ML-r²SCAN+rVV10 gives the orthorhombic perovskite-type NaTaO$_{3}$(120)–Ni(001) interface an interlayer distance at the interface of 1.34 Å.

ML-r2SCAN meta-GGA gives K6Si2O7 in P2/c a net magnetization of 0.000 μB per atom.

ML-r²SCAN+rVV10 predicts that NaCuSe$_{2}$ in P2$_{1}$/c, monoclinic has a vibrational free energy at 298 K of -39 meV atom⁻¹.

ML-r²SCAN and r²SCAN+rVV10 gives In$_{7}$GaP$_{8}$ in F$\bar{4}$3m, cubic a real part of the refractive index of 3.12.

ML-r²SCAN with HSE06 band edges gives PtSn2 on F-terminated diamond(110) (remark: this method failed a lab check) a hole barrier height of 4.43 eV.

ML-r²SCAN shifted to the HSE06 gap gives Na$_{2}$NbPN$_{4}$ in I$\bar{4}$, tetragonal a predicted energy difference ΔE (absorption onset minus band gap) of 0.271 eV.

ML-r2SCAN meta-GGA gives HfCoAl2 in P42/mmc a ρ × λ (worst axis) of 24.1 ×10⁻¹⁶ Ω m².

ML-r²SCAN+rVV10 predicts that ZrIOF$_{9}$ in P2$_{1}$/c, monoclinic has a vibrational free energy at 200 K of 39.5 meV atom⁻¹.

ML-r2SCAN meta-GGA gives TlP$_{2}$ in Pna2$_{1}$, orthorhombic a vibrational free energy at 1000 K of -415 meV atom⁻¹.

ML-r²SCAN+U predicts that CaBi$_{2}$CdO$_{6}$ in R3, rhombohedral has a T$_{D}$ of 305 K.

ML-r2SCAN meta-GGA gives Cd$_{3}$TeS$_{2}$ in Cc, monoclinic a cohesive energy E$_{c}$ of 2.60 eV/atom.

ML-r2SCAN meta-GGA predicts that Sr$_{2}$PtZn$_{4}$Ge$_{3}$ in P$\bar{4}$m2, tetragonal has a D(E$_{F}$) of 0.306 per eV per atom.

ML-r2SCAN meta-GGA predicts that La$_{2}$AuAl$_{3}$ in P6$_{3}$/mmc, hexagonal has a volumetric mass density of 7.02 g/cm^3.

ML-r2SCAN meta-GGA gives Hf$_{2}$Mg$_{6}$Zn$_{3}$In$_{9}$Cu$_{4}$ in P4mm, tetragonal a volumetric mass density of 7.10 g/cm^3.

ML-r2SCAN meta-GGA predicts that La$_{3}$Mg$_{20}$Al$_{14}$ in Pm$\bar{3}$m, cubic has a volumetric mass density of 2.69 g/cm^3.

ML-r²SCAN with HSE06 band edges predicts that a substitutional arsenic impurity at the germanium site in GeSi$_{7}$ in P$\bar{4}$3m, cubic (in the growth that favours it most) (remark: further charges may be stable) has a formation energy E$_{f}$ of the defect with charge +1 for a Fermi level at the top of the valence band of -0.23 eV.